Estimated by a model fitted to DFT

compound, system, method, binding energy of the -2 complex [eV]
monoclinic HfO2, substitutional Cu on the Hf site and a single F interstitial on neighbouring sites, ML-estimated HSE06, 0.98